# Predictions of a model fitted to DFT for materials that may not exist (not simulated directly)

According to ML-HSE06, monoclinic TiSc2K2S6 [C2/m] has an estimated energy gap including spin-orbit interaction of 1.91 eV.

According to ML-r²SCAN, hexagonal AuGe [P6_3/mmc] has a phonon free energy F_ph(200 K) of -23.1 meV per atom.

At the ML-r²SCAN level, orthorhombic Cr3CaO6 [Immm] shows a phonon free energy F_ph(50 K) of 72.3 meV per atom.

At the ML-PBEsol level, hexagonal AgFe18Tb2C3 [P6_3/mmc] (remark: 4f moments left out) shows a saturation magnetization of 1.295 T.

At the ML-r²SCAN level, monoclinic AgCa2As2 [C2/m] shows a CIE L* of 70.2.

According to ML-r2SCAN+rVV10, La2GeAt2 [P-3m1] has a hole density-of-states effective mass of 3.62 m₀.

According to ML-r²SCAN, tetragonal Ru2IrCoZn2V2 [P4mm] has a Re ε_r at 633 nm wavelength of 14.0.

At the ML-r2SCAN with HSE06's shift level, amorphous silicon titanium niobium oxynitride (Si0.5Ti0.25Nb0.25O1.493N0.421) (remark: a learned potential made the glass; this method failed a lab check) shows a refractive index at 633 nm of 2.024.